# Neural-network predictions

With ML-r2SCAN+U, we obtain for Zr2Ta2NbInO9 (P21) (at a temperature of 300 K) an isotopically pure lattice thermal conductivity of 4.2 W/(m K). Calculations on the (100) surface plane of Cu2CdGeS4 (copper cadmium germanium sulfide) (I-4) with ML-r2SCAN+rVV10 yield an ionization energy of 5.41 eV. Calculations on a LaSmZr2O7(110) slab (Imma) with ML-r2SCAN yield a surface energy of 1.28 J/m2. With ML-HSE06 with spin–orbit coupling, we obtain for the junction between InAs1−xPx (x = 0.875) and Al0.9375Ga0.0625P0.25Sb0.75, pseudomorphic on InP(001) (remark: this method failed a lab check) a hole barrier from the first layer into the second of -0.59 eV. Calculations on the TiN(100)–1L-SnSe2 interface with ML-r2SCAN+rVV10 with HSE06 band edges (remark: this method failed a lab check) yield an electron barrier of 0.01 eV. Calculations on a Sr2HfSi8O20(001) slab (I422) with ML-r2SCAN yield an ionization energy of 4.66 eV. Calculations on oxygen on the sulfur site in RbBS3 (P21/c) with ML-HSE06 (remark: further charges may be stable) yield a transition level above valence band (+1/0) of 0.30 eV. Calculations on amorphous 64.7HfO2·17.6Y2O3·17.6SiO2 with ML-r2SCAN with HSE06's shift (remark: a learned potential made the glass; this method failed a lab check) yield a predicted Tauc gap of 5.65 eV. Calculations on KNaWF6 (P-31c) with ML-r2SCAN+U yield a hole mass of 28.5 m_e. Calculations on a ScTi3N4(130) slab (Cmmm) with ML-PBEsol yield a surface energy of 1.53 J/m2. With ML-HSE06, we obtain for copper on the beryllium site in BeO (beryllium monoxide) (P63mc) (remark: further charges may be stable) a transition level above valence band (0/-1) of 3.91 eV. With ML-r2SCAN+rVV10, we obtain for Ta(110) on a ThO2(111) substrate (remark: this method failed a lab check) a work of separation of 1.60 J/m². Calculations on Zn3RuBr8 (C222) with ML-r2SCAN+rVV10 yield a predicted band gap of 1.70 eV. Calculations on a K2Mn(OH)6(10-11) slab (R-3) with ML-r2SCAN yield an ionization energy of 4.64 eV. With ML-r2SCAN, we obtain for Ti alloyed with Nb (T = 400 K) a free energy of segregation to grain boundaries of -0.25 eV. Calculations on ScW(BO3)2 (R-3) with ML-HSE06, on the structure from r2SCAN+U yield an electronic permittivity of 3.88. Calculations on Pt2InP3 (P-3m1) with ML-r2SCAN+rVV10 yield a plasma frequency of 3.42 eV. Calculations on a neutral Rh vacancy in Mn21Rh2Ge6 (Fm-3m) (Rh-rich) with ML-r2SCAN yield a defect formation energy of 1.95 eV. With ML-r2SCAN, we obtain for Ca2CoNiGe4 (Amm2) an energy of formation of -0.47 eV/atom. With ML-r2SCAN, we obtain for ZnCr4Ga3Rh8 (P1) a shear modulus of 89 GPa. Calculations on LaAl0.5Sc0.5O3/NaNb0.75Sb0.25O3 on SrTiO3(001) with an ML model of a dielectric-dependent hybrid with spin–orbit coupling (remark: this method failed a lab check) yield a hole barrier from the first layer into the second of 0.13 eV. Calculations on MgPb2P2Br2 (R-3m) (temperature: 300) with ML-r2SCAN+rVV10 yield a mean lattice thermal conductivity with one isotope of each element at 300 K by the Boltzmann equation in r2SCAN of 3.4 W/(m K). Calculations on Ia-3 La2O3(110) on P4/nmm SnO(001) with ML-r2SCAN+rVV10 (remark: this method failed a lab check) yield a work of separation of 0.30 J/m². With ML-HSE06, we obtain for Cu(AsF6)2 (copper(II) hexafluoroarsenate) (P-1) a predicted band gap of 4.83 eV.